| Crystal | Space group | Method | Static permittivity |
|---|---|---|---|
| strontium praseodymium oxide Sr3Pr4O9 | P-3m1, trigonal | ML-r²SCAN | 22.5 |
| F11K2MnRb2W | P321, trigonal | ML-r2SCAN+U and HSE06 | 6.36 |